Wherever a method is named below, the value is a machine-learned estimate of what it would give, not a calculation or measurement. Some random noise has been added.

For reference, the ML-predicted HSE06 pair binding energy (neutral pair from neutral constituents, positive if bound) for Na substituting for Zr adjacent to a Cl interstitial in monoclinic ZrO2 (P21/c, monoclinic) is 1.9 eV.
The ML-predicted HSE06 data give the pairing energy (energy cost of separating the pair) for neutral defects for interstitial Ag next to interstitial S in 3C-SiC (F-43m) as 2.42 eV.
As for Cu on Al's site next to interstitial Cu in theta-Al2O3 (C2/m), the Eb (energy released on pairing) for neutral pair from neutral constituents with ML-predicted HSE06 comes out at about 5.12 eV.
The short answer is that the ML-predicted HSE06 E_b for neutral pair from neutral constituents (positive means attraction) for the (F_P–Cl_P) defect complex in zincblende GaP is 1.2 eV.
Q: What is the ML-predicted HSE06 pairwise binding energy for an extra Na atom on the monolayer paired with the Nb-on-Te substitution at nearest-neighbour distance in MoTe2 monolayer (remark: all defects neutral)? A: 1.4 eV.
For the chromium-copper pair (Cr_Hf–Cu_Hf) in m-hafnium(IV) oxide, we find the ML-predicted HSE06 binding energy of the complex for neutral pair from neutral constituents (positive means attraction) to be 1.5 eV.
